Properties predicted by machine learning for possibly hypothetical materials (not simulated directly).

We ran ML-r²SCAN, quasi-harmonic to first order on La2C2Ge in C2/c and found that its r²SCAN orientation-averaged coefficient of linear thermal expansion at 300 K is 8.8 ×10⁻⁶ K⁻¹. We ran ML-r²SCAN+rVV10, quasi-harmonic to first order on YSc4Se5 in Immm and found that its r²SCAN orientation-averaged coefficient of linear thermal expansion at 300 K is 14.1 ×10⁻⁶ K⁻¹. We ran ML-r²SCAN on Ni3AsSe in Pmc21 and found that its orientation-averaged linear expansion coefficient α(300 K) is 14.3 ×10⁻⁶ K⁻¹. We ran ML-r²SCAN on Zr3SiO8 in I-42m and found that its orientation-averaged linear expansion coefficient α(300 K) is 6.4 ×10⁻⁶ K⁻¹. We ran ML-r²SCAN, quasi-harmonic to first order on TiAl2N3 in P-3m1 and found that its r²SCAN orientation-averaged coefficient of linear thermal expansion at 300 K is 7.3 ×10⁻⁶ K⁻¹. When Nb3Sb2Se5 in I-43m is calculated with ML-r²SCAN, quasi-harmonic to first order, the r²SCAN orientation-averaged coefficient of linear thermal expansion at 300 K is 8.3 ×10⁻⁶ K⁻¹. We ran ML-r²SCAN, quasi-harmonic to first order on Hf2GeO2 in I4/mmm and found that its r²SCAN orientation-averaged coefficient of linear thermal expansion at 300 K is 8.8 ×10⁻⁶ K⁻¹. When Sn2BaO5 in Cmce is calculated with ML-r²SCAN, the orientation-averaged linear expansion coefficient α(300 K) is 8.0 ×10⁻⁶ K⁻¹. When Hf4YAs6 in Cmcm is calculated with ML-r²SCAN, quasi-harmonic to first order, the r²SCAN orientation-averaged coefficient of linear thermal expansion at 300 K is 9.5 ×10⁻⁶ K⁻¹. When MnTa4HfB10 in Cmmm is calculated with ML-r²SCAN, the orientation-averaged linear expansion coefficient α(300 K) is 5.5 ×10⁻⁶ K⁻¹. When Ta4NiCuO12 in C2 is calculated with ML-r²SCAN, quasi-harmonic to first order, the r²SCAN orientation-averaged coefficient of linear thermal expansion at 300 K is 5.1 ×10⁻⁶ K⁻¹. We ran ML-r²SCAN, quasi-harmonic to first order on Nd2SiO5 in C2/c and found that its r²SCAN orientation-averaged coefficient of linear thermal expansion at 300 K is 6.3 ×10⁻⁶ K⁻¹. We ran ML-r²SCAN, quasi-harmonic to first order on LaCoPdSi2 in I-4m2 and found that its r²SCAN orientation-averaged coefficient of linear thermal expansion at 300 K is 9.8 ×10⁻⁶ K⁻¹. When Sc4Pt3PdO14 in I-4 is calculated with ML-r²SCAN+U, the orientation-averaged linear expansion coefficient α(300 K) is 7.3 ×10⁻⁶ K⁻¹. When CaCoPr4 in Pmc21 is calculated with ML-r²SCAN, quasi-harmonic to first order, the r²SCAN orientation-averaged coefficient of linear thermal expansion at 300 K is 11.9 ×10⁻⁶ K⁻¹. When Zn2Nb4GeB7 in Pmmm is calculated with ML-r²SCAN, the orientation-averaged linear expansion coefficient α(300 K) is 7.7 ×10⁻⁶ K⁻¹. When Nb3P8N5 in P21212 is calculated with ML-r²SCAN, the orientation-averaged linear expansion coefficient α(300 K) is 4.4 ×10⁻⁶ K⁻¹. When TiMn3Fe9 in I4/mmm is calculated with ML-r²SCAN, quasi-harmonic to first order, the r²SCAN orientation-averaged coefficient of linear thermal expansion at 300 K is 11.5 ×10⁻⁶ K⁻¹. When chromous sulfide in Cmcm is calculated with ML-r²SCAN, the orientation-averaged linear expansion coefficient α(300 K) is 13.3 ×10⁻⁶ K⁻¹. When Bi2MgTl4 in P21/c is calculated with ML-r²SCAN, quasi-harmonic to first order, the r²SCAN orientation-averaged coefficient of linear thermal expansion at 300 K is 25.4 ×10⁻⁶ K⁻¹. When Os3NiY2 in R-3m is calculated with ML-r²SCAN, quasi-harmonic to first order, the r²SCAN orientation-averaged coefficient of linear thermal expansion at 300 K is 7.3 ×10⁻⁶ K⁻¹. When ordered ZnSe0.8S0.2 in R3m is calculated with ML-r²SCAN, the orientation-averaged linear expansion coefficient α(300 K) is 7.8 ×10⁻⁶ K⁻¹. When Ti13C12 in R-3 is calculated with ML-r²SCAN, quasi-harmonic to first order, the r²SCAN orientation-averaged coefficient of linear thermal expansion at 300 K is 5.9 ×10⁻⁶ K⁻¹. We ran ML-r²SCAN, quasi-harmonic to first order on La2Pt in Cmce and found that its r²SCAN orientation-averaged coefficient of linear thermal expansion at 300 K is 11.0 ×10⁻⁶ K⁻¹.